Surrogate-model predictions

| Crystal | Method | Remark | Work of separation [J/m²] |
|---|---|---|---|
| Cmc2$_1$ Rb$_2$S$_3$(010) covered by Pna2$_1$ ZnGeN$_2$(010) | surrogate r2SCAN+rVV10 | - | 0.72 |
| TiC(001) covered by Sb(0001) | surrogate r2SCAN+rVV10 | this method has passed no lab check, and failed one on pairs that react | 0.7 |